Values estimated by a neural network.

With ML-r2SCAN, we obtain for Sr2Ho6Sb9Au7 in I-43d a conduction-band effective mass of 0.3 m0.

Calculations on AgCoVO4 in I-4 with ML-r2SCAN+U yield a conduction-band effective mass of 2.6 m0.

With ML-r2SCAN+rVV10, we obtain for Tl2CeP2S7 in P21/c a conduction-band effective mass of 22 m0.

Calculations on Y2Te3 in Immm with ML-r2SCAN+rVV10 yield a conduction-band effective mass of 0.4 m0.

With ML-r2SCAN+rVV10, we obtain for Li2PbSnCl6 in R3 a conduction-band effective mass of 1.5 m0.

Calculations on Li2MgSe2 in P-3m1 with ML-r2SCAN+rVV10 yield a conduction-band effective mass of 0.3 m0.

Calculations on NaAgZn2Cl6 in C2/c with ML-r2SCAN+rVV10 yield a conduction-band effective mass of 0.4 m0.

With ML-r2SCAN, we obtain for BiCuMo2O8 in P-1 a conduction-band effective mass of 1.8 m0.

Calculations on Ba4CaZr5O15 in P4/mmm with ML-r2SCAN yield a conduction-band effective mass of 0.6 m0.

With ML-r2SCAN, we obtain for Fe2Ge2O7 in P-1 a conduction-band effective mass of 21 m0.

With ML-r2SCAN+rVV10, we obtain for BiAs3Se9 in Cc a conduction-band effective mass of 0.9 m0.

Calculations on boron subarsenide (B6As) with ML-r2SCAN yield a conduction-band effective mass of 0.4 m0.